Estimated by a model fitted to DFT

At the ML-estimated HSE06 level, Re at a site normally held by Hf next to an interstitial F atom in monoclinic HfO2 in P21/c (remark: shallow levels aren't counted) shows a +1/0 thermodynamic level (from VBM) of 2.88 eV.
According to estimated HSE06, the C interstitial as a nearest neighbour of an extra K atom between lattice sites in θ-Al2O3 (remark: shallow levels aren't counted) has a +2/+1 ionization level above the VBM of 2.55 eV.